# Learned estimates of DFT results (not calculations)

formula	symmetry	case	method	remark	result
LaZr2Ge	P42/mmc	(210) surface	ML-PBEsol	-	WF 3.27 eV
Ca3Sr16Ba8Sb12As6	P1, #1	at T = 300 K	ML-r2SCAN+rVV10	-	isotopically pure lattice thermal conductivity 0.85 W m-1 K-1
TcLaBa2O5	Cmc21, #36	-	ML-r2SCAN+U	-	average electron effective mass 4.0 m0
trigonal Ti6O (0001) deposited on tetragonal Ta2Si (112)	-	-	ML-r2SCAN+rVV10	this method failed a lab check	ideal work of separation (W_sep) 4.66 J m⁻²
BiB3O6	P21/c	Pb on Bi's site	ML-r2SCAN with HSE06 band edges	further charges may be stable	(+1/0) thermodynamic transition level above the valence band edge 0.68 eV
cubic TiN (100)/cubic TiPtSn (100) stack	-	-	ML-r2SCAN+rVV10 with HSE06 band edges	this method failed a lab check	n-SBH 0.69 eV
Immm RbO(011) on P42/nmc HfO2(101)	-	-	ML-r2SCAN+rVV10 with HSE06 band edges	-	valence band offset Ev(RbO) − Ev(HfO2) 5.05 eV
Cu3Au(111) on AlF3(01−12) (rhombohedral trifluoride structure)	-	-	ML-r2SCAN+rVV10 with HSE06 band edges	-	n-SBH 2.10 eV